These calculated values have been blurred a little, so none is exact

compound & symmetry & system & method & remark & result \\
\hline
tetragonal SrTiO3 & I4/mcm & F on O's site next to a vacancy of Ti & approximate HSE06 & sensitive to the host's soft mode; the perfect host can distort, which the reference lacks; the host may rearrange around F_O–v_Ti(+1); F_O–v_Ti can rearrange into a lower defect; the host may rearrange around v_Ti(0); v_Ti can rearrange into a lower defect & complex binding energy for Fermi level at the host's own trapped hole's level (> 0 is attractive) 0.08 eV \\
zinc-blende ZnS & F-43m & complex formed by an Ag substitutional on Zn and a Cl substitutional on S ($\mathrm{Ag_{Zn}}$–$\mathrm{Cl_{S}}$) & approximate HSE06 & - & complex binding energy for $\mathrm{Ag_{Zn}}$′ + $\mathrm{Cl_{S}}^{•}$ ⇌ ($\mathrm{Ag_{Zn}}$–$\mathrm{Cl_{S}}$)$^{×}$ (> 0 is attractive) 0.63 eV \\
diamond (C) & - & complex formed by substitutional Al and substitutional Be ($\mathrm{Al_{C}}$–$\mathrm{Be_{C}}$) & approximate HSE06 & - & complex binding energy for $\mathrm{Al_{C}}$′ + $\mathrm{Be_{C}}^{×}$ ⇌ ($\mathrm{Al_{C}}$–$\mathrm{Be_{C}}$)′ (> 0 is attractive) 4.76 eV \\
GaN & - & complex formed by a Ca substitutional on Ga and a Ge substitutional on Ga ($\mathrm{Ca_{Ga}}$–$\mathrm{Ge_{Ga}}$) & approximate HSE06 & - & complex binding energy for neutral defects (> 0 is attractive) 2.75 eV \\
cubic Y$_{2}$O$_{3}$ & - & complex formed by a Hf substitutional on Y and a native O interstitial ($\mathrm{Hf_{Y}}$–$\mathrm{O_{i}}$) & approximate HSE06 & - & complex binding energy for neutral defects (> 0 is attractive) 3.03 eV \\
HfO$_{2}$ & P2$_{1}$/c & In hopping between interstitial positions, monoclinic, q=+3 & approximate HSE06 & - & 2D migration barrier in the (-1 0 2) plane 2.35 eV \\
Si & - & complex formed by substitutional Al and substitutional B ($\mathrm{Al_{Si}}$–$\mathrm{B_{Si}}$) & approximate HSE06 & - & (-/2-) level relative to the valence band maximum 0.51 eV \\
hexagonal La2O3 & P-3m1 & N on O's site next to Si on La's site & approximate HSE06 & N_O–Si_La(+6) may not be converged; N_O–Si_La(+5) may not be converged & (6+/5+) level's depth below the conduction band minimum 4 eV \\